Properties predicted by machine learning for possibly hypothetical materials:

Calculations on NpRh2Si2 (I4/mmm) with ML-r²SCAN yield a bulk modulus B of 156 GPa.
Calculations on Mg2Pd6Cu (P42/mnm) with ML-r²SCAN yield a bulk modulus B of 144 GPa.
With ML-r²SCAN, we obtain for Ba2Ho3Zn4Cu3 (P3m1) a bulk modulus B of 44.8 GPa.
Calculations on LiCo4Ir (P-3m1) with ML-r²SCAN yield a bulk modulus B of 162 GPa.
Calculations on Mn3Ni2Pt3Rh9 (R3m) with ML-r²SCAN yield a bulk modulus B of 225 GPa.
Calculations on Y6Si4NiMoRh12 (Pbam) with ML-r²SCAN yield a bulk modulus B of 170 GPa.
Calculations on Cr2NbS4 (P-1) with ML-r²SCAN yield a bulk modulus B of 73 GPa.
Calculations on LiZnTiVN4 (Pc) with ML-r²SCAN yield a bulk modulus B of 132 GPa.
Calculations on Hf4Zr3ZnIn3Ni3Ru3 (P1) with ML-r²SCAN yield a bulk modulus B of 147 GPa.
With ML-r²SCAN+rVV10, we obtain for Rb2CuTaN4 (Fddd) a bulk modulus B of 50.4 GPa.
With ML-r²SCAN, we obtain for Y4ScZn5 (P4/mmm) a bulk modulus B of 68 GPa.
With ML-r²SCAN+rVV10, we obtain for Li4Ge3S8 (R-3m) a bulk modulus B of 51.4 GPa.
With ML-r²SCAN, we obtain for Y2Al3 (Cmcm) a bulk modulus B of 70 GPa.
With ML-r²SCAN, we obtain for Ba6LaPrAl4O15 (Cc) a bulk modulus B of 91 GPa.
With ML-r²SCAN+U, we obtain for AlTiPO6 (P42nm) a bulk modulus B of 257 GPa.
Calculations on CuBe2AlS4 (I-4) with ML-r²SCAN yield a bulk modulus B of 95 GPa.
With ML-r²SCAN, we obtain for BaTiCuAs2 (I-4m2) a bulk modulus B of 62 GPa.
Calculations on CeSm2Sn6W6 (I4/mmm) with ML-r²SCAN yield a bulk modulus B of 125 GPa.
Calculations on La2YAlCr2O9 (Pnma) with ML-r²SCAN yield a bulk modulus B of 194 GPa.
With ML-r²SCAN, we obtain for La2NiFePd4 (Amm2) a bulk modulus B of 105 GPa.
Calculations on BaPdSi (P213) with ML-r²SCAN yield a bulk modulus B of 68 GPa.
Calculations on K3TlAu2F11 (P3) with ML-r²SCAN yield a bulk modulus B of 31.0 GPa.
Calculations on Ho2Ga6Ge3 (P-62m) with ML-r²SCAN yield a bulk modulus B of 76 GPa.
With ML-r²SCAN, we obtain for CaWIn5 (P4/mmm) a bulk modulus B of 64 GPa.
With ML-r²SCAN, we obtain for Li2MgCdN2 (I-42d) a bulk modulus B of 103 GPa.
With ML-r²SCAN, we obtain for Nb3Zn4Ru4 (Amm2) a bulk modulus B of 194 GPa.
With ML-r²SCAN, we obtain for Sc3Pd3InAl2 (Amm2) a bulk modulus B of 113 GPa.
With ML-r²SCAN, we obtain for Sr2Si7NiPd2 (P4mm) a bulk modulus B of 102 GPa.
Calculations on V12GaAs3 (Pmmm) with ML-r²SCAN yield a bulk modulus B of 195 GPa.
With ML-r²SCAN, we obtain for MgNi6Sb (Pmm2) a bulk modulus B of 168 GPa.
Calculations on In2GeSe2 (P-3m1) with ML-r²SCAN+rVV10 yield a bulk modulus B of 30.3 GPa.
With ML-r²SCAN, we obtain for Y3Ta6Ga3Ru3Rh (C2/m) a bulk modulus B of 153 GPa.